Cu (100)/1L-α-In2Se3 (octahedral In down) by ML-r²SCAN+rVV10 with HSE06 band edges (remark: this method failed a lab check) => n-type barrier height -0.44 eV
RuAl (110)/1L-ZrS3 by ML-r²SCAN+rVV10 with HSE06 band edges (remark: this method failed a lab check) => n-type barrier height 0.21 eV
In (101)/1L-ZrS2 by ML-r²SCAN+rVV10 with HSE06 band edges (remark: this method failed a lab check) => n-type barrier height 0.28 eV
monolayer α-In2Se3 (octahedral In down) on Ru(11-20) by ML-r²SCAN+rVV10 with HSE06 band edges (remark: this method failed a lab check) => n-type barrier height -0.05 eV
TiS2/1L-PbI2 by ML-r²SCAN+rVV10 with HSE06 band edges (remark: this method failed a lab check) => n-type barrier height 1.69 eV
PtTe2/1L-h-BN by ML-r²SCAN+rVV10 with HSE06 band edges (remark: this method failed a lab check) => n-type barrier height 3.18 eV
Mo (110)/1L-InSe by ML-r²SCAN+rVV10 with HSE06 band edges (remark: this method failed a lab check) => n-type barrier height 1.00 eV
monolayer SnSe on Au(100) by ML-r²SCAN+rVV10 with HSE06 band edges (remark: this method failed a lab check) => n-type barrier height 0.85 eV